Estimates, from a fitted model

ML-estimated electrical resistivity [μΩ cm]:
AuNi₃: 10
NiC₆: 40
cubic LiN (No. 225): 29
HoHfTaNbN₄: 67
Zr₀.₇Hf₀.₃B₂: 9
YbTaSe₅: 150
NiSn2: 15
GdMg₄FeGe₂: 120
GeBi: 63
tetragonal CeFe₁₀Pd₂ (No. 139): 59
cubic Hf₁₂Ti (No. 225): 48
trigonal Cu₀.₀₅I₀.₄Ir₀.₆V₂ (No. 164): 150
Mn2Si: 130
GdAl₁.₇₆Si₀.₂₄: 100
Ge₀.₈Sn₀.₂: 50
Ca3Bi2As: 56
Cd₁₂As₅: 100